Estimates for ideal, clean interfaces

surrogate r²SCAN+rVV10 gives P63/mmc Mg(0001) on Pnma CuSbS2(001) (remark: this method failed a lab check: work of separation) a work of separation (WoS) of 1.12 J m⁻².

surrogate r²SCAN+rVV10 predicts that the Os (0001)–Ti2N (111) interface (remark: this method has passed no lab check, and failed one on pairs that react) has an interfacial cleavage energy of 4.16 J m⁻².

surrogate r²SCAN+rVV10 predicts that orthorhombic CoB (210)/monoclinic Bi2In4S9 (100) (remark: this method failed a lab check: work of separation) has a work of separation (WoS) of 0.96 J m⁻².

surrogate r²SCAN+rVV10 gives Pm-3m LaPd3(110) on I4/mmm In(101) a work of separation (WoS) of 2.76 J m⁻².

surrogate r²SCAN+rVV10 gives pyrite-type CuS2 (100)/orthorhombic V2B3 (010) a work of separation (WoS) of 4.37 J m⁻².

surrogate r²SCAN+rVV10 predicts that cubic NaBr (100)/tetragonal ZrO2 (100) has a work of separation (WoS) of 0.6 J m⁻².

surrogate r²SCAN+rVV10 predicts that the Rh (001)–Sc2Si2O7 (110) interface (remark: this method failed a lab check: a work of adhesion's change between two substrates) has an interfacial cleavage energy of 1.24 J m⁻².

surrogate r²SCAN+rVV10 gives orthorhombic Sc2Se3 (001)/cubic SnTe (110) a work of separation (WoS) of 0.49 J m⁻².

surrogate r²SCAN+rVV10 gives cubic TiN (100)/pyrite-type PtAs2 (100) (remark: this method failed a lab check: work of separation) a work of separation (WoS) of 1.68 J m⁻².

surrogate r²SCAN+rVV10 gives rhombohedral Pt3Te4 (0001)/orthorhombic Ta3N5 (001) (remark: this method failed a lab check: work of separation) a work of separation (WoS) of 0.72 J m⁻².

surrogate r²SCAN+rVV10 gives B2 TiRe (111)/monoclinic MoO2 (010) a work of separation (WoS) of 2.95 J m⁻².

surrogate r²SCAN+rVV10 predicts that P4mm BaTiO3(110) on Fddd Ag2SO4(001) has a work of separation (WoS) of 1.02 J m⁻².

surrogate r²SCAN+rVV10 predicts that orthorhombic Ba5Sb4 (201)/cubic KCl (100) has a work of separation (WoS) of 0.39 J m⁻².

surrogate r²SCAN+rVV10 gives A15 Nb3Au (100)/cubic Cs2PbCl6 (100) (remark: this method failed a lab check: work of separation) a work of separation (WoS) of 2.06 J m⁻².

surrogate r²SCAN+rVV10 predicts that body-centered tetragonal In (001)/cubic DyH2 (111) has a work of separation (WoS) of 1.34 J m⁻².

surrogate r²SCAN+rVV10 predicts that cubic Ir (100)/orthorhombic Cs2Se3 (010) (remark: this method failed a lab check: work of separation) has a work of separation (WoS) of 1.84 J m⁻².